# Predictions of a model fitted to DFT for materials that may not exist (not first-principles results)

CoAl(110) on CeO2(110) (fluorite structure); ML-r2SCAN+rVV10 (remark: this method failed a lab check); work of separation (WoS) 1.73 J/m²
Pt (001)–N-terminated MoN (11−20) (δ-MoN type) interface; ML-r2SCAN+rVV10 (remark: this method failed a lab check); work of separation (WoS) 2.26 J/m²
Pb (111)–Mo2N (101) (anti-anatase type) interface; ML-r2SCAN+rVV10 (remark: this method failed a lab check); work of separation (WoS) 1.70 J/m²
Y(0001) on AlF3(10−10) (rhombohedral trifluoride structure); ML-r2SCAN+rVV10 (remark: this method failed a lab check); work of separation (WoS) 1.49 J/m²
Na(110) on SiC(11−20) (4H structure); ML-r2SCAN+rVV10 (remark: this method failed a lab check); work of separation (WoS) 1.28 J/m²
Au(001) on AlF3(10−10) (rhombohedral trifluoride structure); ML-r2SCAN+rVV10 (remark: this method failed a lab check); work of separation (WoS) 0.21 J/m²
Pd (001)–Nb2O5 (110) (B-type pentoxide type) interface; ML-r2SCAN+rVV10 (remark: this method failed a lab check); work of separation (WoS) 1.18 J/m²
K (110)–AlF3 (11−20) (rhombohedral trifluoride type) interface; ML-r2SCAN+rVV10 (remark: this method failed a lab check); work of separation (WoS) 0.52 J/m²
Cu (111)–Mo2N (001) (anti-anatase type) interface; ML-r2SCAN+rVV10 (remark: this method failed a lab check); work of separation (WoS) 3.02 J/m²
Pb (111)–RuB2 (210) (ruthenium diboride type) interface; ML-r2SCAN+rVV10 (remark: this method failed a lab check); work of separation (WoS) 1.65 J/m²
Al(001) on Ni2B(101) (CuAl2 structure); ML-r2SCAN+rVV10 (remark: this method failed a lab check); work of separation (WoS) 3.94 J/m²
Ir(111) on YPO4(100) (zircon structure); ML-r2SCAN+rVV10 (remark: this method failed a lab check); work of separation (WoS) 0.84 J/m²
Rh (111)–PbF2 (110) (fluorite type) interface; ML-r2SCAN+rVV10 (remark: this method failed a lab check); work of separation (WoS) 0.76 J/m²
Sn (100)–CoSi (001) (FeSi type) interface; ML-r2SCAN+rVV10 (remark: this method failed a lab check); work of separation (WoS) 1.88 J/m²
Cd (0001)–La-terminated La2SiO5 (010) (X1 oxyorthosilicate type) interface; ML-r2SCAN+rVV10 (remark: this method failed a lab check); work of separation (WoS) 0.59 J/m²
CuAu(101) on Mo-ended MoB2(0001) (rhombohedral MoB2 structure); ML-r2SCAN+rVV10 (remark: this method failed a lab check); work of separation (WoS) 3.82 J/m²
Bi (0001)–MoB2 (10−14) (rhombohedral MoB2 type) interface; ML-r2SCAN+rVV10 (remark: this method failed a lab check); work of separation (WoS) 1.16 J/m²
Au (111)–NiGe (011) (MnP type) interface; ML-r2SCAN+rVV10 (remark: this method failed a lab check); work of separation (WoS) 2.03 J/m²
Zr (0001)–NiGe (210) (MnP type) interface; ML-r2SCAN+rVV10 (remark: this method failed a lab check); work of separation (WoS) 3.57 J/m²
Al3Sc (111)–YSi (111) (CrB type) interface; ML-r2SCAN+rVV10 (remark: this method failed a lab check); work of separation (WoS) 2.01 J/m²
Ni (001)–Mo-terminated Mo3Si (110) (A15 type) interface; ML-r2SCAN+rVV10 (remark: this method failed a lab check); work of separation (WoS) 4.82 J/m²
Zn (0001)–YF3 (111) (β-YF3 type) interface; ML-r2SCAN+rVV10 (remark: this method failed a lab check); work of separation (WoS) 0.38 J/m²
Ta(110) on YF3(111) (β-YF3 structure); ML-r2SCAN+rVV10 (remark: this method failed a lab check); work of separation (WoS) 1.00 J/m²
Sn (100)–ZrC (110) (rock salt type) interface; ML-r2SCAN+rVV10 (remark: this method failed a lab check); work of separation (WoS) 2.70 J/m²